As2CdSi [No. 122], cadmium-site aluminum (AlCd) / ML-HSE06 hybrid DFT (remark: further charges may be stable) / transition level ε(1+/0) measured from the VBM: 1.5 eV
film of hexagonal Re(0001) on tetragonal AlGaAs2(100) [zincblende (110)] / ML-r²SCAN+rVV10 (remark: this method failed a lab check) / work of interfacial separation: 2.6 J m⁻²
single-layer PdSe2/Cu(100) / ML-r²SCAN+rVV10 with HSE06 band edges (remark: this method failed a lab check) / n-type Schottky barrier height: 0.9 eV
CoAl(110)/GaPO4(01−12) (berlinite type) interface / ML-r²SCAN+rVV10 with HSE06 band edges / n-type Schottky barrier height: 2.4 eV
Cl6HfK2 [No. 225] / ML-HSE06 hybrid DFT / estimated bandgap energy: 5.3 eV
Pb(001)/SrO-ended SrTiO3(001) (cubic perovskite type) interface / ML-r²SCAN+rVV10 (remark: this method failed a lab check) / work of separation (WoS): 0.4 J m⁻²
Sc3H13C9O4 [No. 2] / ML-r²SCAN+rVV10 / ΔHf: -0.8 eV atom⁻¹
film of tetragonal TaNi2(110) on tetragonal BaSrTi2O6(110) [perovskite (100)] / ML-r²SCAN+rVV10 (remark: this method failed a lab check) / work of interfacial separation: 2.5 J m⁻²